Output of a DFT surrogate for known or invented materials (not calculations).

formula & space group & method & ΔHf [eV per atom] \\
\hline
CrZrGe₆ & I4/m & ML-r²SCAN & -0.04 \\
PuCsCl₆ & P3̄1c & ML-r²SCAN+rVV10 & -1.98 \\
Al₂Au₈Ag₃ & P2/m & ML-r²SCAN & -0.15 \\
GaSr₂RbSb₂Se & P2/m & ML-r²SCAN & -1.22 \\
LiTa3C3N & P63mc & ML-r²SCANh & -0.74 \\
BaTe₄O₉ & C2/c & ML-r²SCAN & -1.45 \\
LaPtZn2Al & Imm2 & ML-r²SCAN & -0.72 \\
Pt₂Fe₅ & I4/mmm & ML-r²SCAN & -0.17 \\
RhAlCaF₈ & P2/c & ML-r²SCAN & -3.18 \\
Zn2SnSe2 & Imm2 & ML-r²SCAN & -0.56 \\
SnHfO₄ & I4̄m2 & ML-r²SCAN & -2.77 \\
Pt₅Os₃Ir₃Nb₂₄ & Cmmm & ML-r²SCAN & -0.45 \\
Hf₇Si₃Ag₁₀F₅₀ & P2₁ & ML-r²SCAN+rVV10 & -3.12 \\
Zn₅Rb₂P₄ & Cmcm & ML-r²SCAN & -0.44 \\
Ga₂Au₃Ag₂ & Immm & ML-r²SCAN & -0.07 \\
HgSrNa₂Sb₂ & Pmc2₁ & ML-r²SCAN+rVV10 & -0.71 \\